Surrogate-model predictions for real and hypothetical materials.

ML-HSE06 hybrid DFT run on Sn3Zr2K2O11 in P31c finished: electronic polarizability = 27.8 Å³ per formula unit
ML-r2SCAN meta-GGA run on AuSc2Ba in Cmcm finished: −ε1/ε2 at 633 nm = 0.15
ML-r2SCAN+U run on FeCoMnO4 in Imma finished: phonon free energy at 600 K = -31 meV atom⁻¹
ML-PBEsol+U run on V3Mn4TaO15 in P1 finished: longitudinal d_max = 8.6 pC/N
ML-r2SCAN meta-GGA run on CaSr2Te3 in P-3m1 finished: r2SCAN band gap without spin-orbit coupling = 1.98 eV
ML-r2SCAN meta-GGA run on WZr7 in Fm-3m finished: L* = 78.0
ML-r2SCAN+rVV10 run on YbSe2 in P63/mmc finished: interband contribution to ε2 at 5 eV = 5.09
ML-r2SCAN meta-GGA run on BaPd4Si2 in P42/mnm finished: energy width ΔE of the hyperbolic window = 0.000 eV
ML-r2SCAN meta-GGA run on YPtIn in Pnma finished: interband contribution to ε2 at 1.5 eV = 20.3
ML-r2SCAN meta-GGA run on GaPd2Mg2Sc in Pmc21 finished: density of states at the Fermi level = 0.460 per eV per atom
ML-r2SCAN meta-GGA run on Be2Rb2Ge2O7 in Pnn2 finished: 13 component of the elastic stiffness tensor in Voigt notation = 27 GPa
ML-r2SCAN meta-GGA run on GaAg2NaF6 in Fm-3m finished: r2SCAN band gap without spin-orbit coupling = 2.63 eV